compound & symmetry & method & Drude plasma energy (maximum over directions) [eV] \\
\hline
AlC2Nb3 & I-4m2 & ML-r²SCAN & 3.3 \\
SrLa2Rh9 & R-3m & ML-r²SCAN & 3.6 \\
As2GaTi6 & P-62m & ML-r²SCAN & 3.1 \\
Hf6N & P-31c & ML-r²SCAN & 2.5 \\
Au2GaPtSc4 & C222 & ML-r²SCAN & 4.4 \\
As4Cu2VY & P4mm & ML-r²SCAN & 4.8 \\
As2LiSi2Y & P-3m1 & ML-r²SCAN & 3.7 \\
Ca2IrPt4Ge3 & P-4m2 & ML-r²SCAN & 3.9 \\
NiRhY6 & P-3 & ML-r²SCAN & 1.8 \\
CuHf3Ru12 & P-3 & ML-r²SCAN & 4.4 \\
Au3Ca2Ge2P3Rh6 & P-6m2 & ML-r²SCAN & 4.0 \\
As3Au3Ca4Pd8Sc & P3m1 & ML-r²SCAN & 3.5 \\
CuPt2Rh6 & C2/m & ML-r²SCAN & 4.7 \\
Ag4Al3Au2Sc & Pmm2 & ML-r²SCAN & 5.3 \\
Cu11Ga24NbY9 & P21/m & ML-r²SCAN & 4.3 \\
GaLa3Ru2 & P4/mmm & ML-r²SCAN & 4.2 \\
B2GaSiV4 & P-6m2 & ML-r²SCAN & 3.4 \\
Co6GeTi2 & P-62m & ML-r²SCAN & 2.5 \\
As3Cu3P2 & Cmcm & ML-r²SCAN & 4.3 \\
Au3Co2V & Cmcm & ML-r²SCAN & 3.4 \\
In4V3Y6Zn2 & Cmm2 & ML-r²SCAN & 2.5 \\
Ag3Au4Pd5 & Pmm2 & ML-r²SCAN & 6.0 \\
Fe2Ir9Pt & P4/mmm & ML-r²SCAN & 4.4 \\
Ag2La10MnPt10 & I-4m2 & ML-r²SCAN & 2.8 \\